Reminder to self: ML-estimated fundamental gap of Sr₀.₉₂Ca₀.₀₈O = 6.93 eV.
Just to confirm, the room-temperature ML-estimated bulk modulus of VCo₂BiO₆ is 111 GPa.
Parameter used for Ag(LiS)₂ — ML-estimated formation enthalpy: -1.0 eV/atom
A: MoRhSi has an ML-estimated Debye θ of 459 K.
DyH5C4SeN2O7, ML-estimated static dielectric constant: 6.9 (RT)
For comparison, Ge₀.₁Sn₀.₉O₂ [P4₂/mnm] has an ML-estimated fundamental gap of 4.08 eV.
Ho₃Sc₂ (ML-estimated work function: 2.86 electron volts)
Take the ML-estimated thermal conductivity of VAgTe₂ to be 1.47 W/(m K).